Machine-learning estimates

Crystal	Theory	Remark	Result
Pnma ZrGe(001) on P42/nmc ZrO2(001)	ML-r²SCAN+rVV10 with HSE06 band edges	this method failed a lab check	n-type Schottky barrier height 1.10 eV
Ti impurity in Ir at T = 700 K	ML-DFT-r2SCAN	-	Gibbs energy of GB segregation -0.20 eV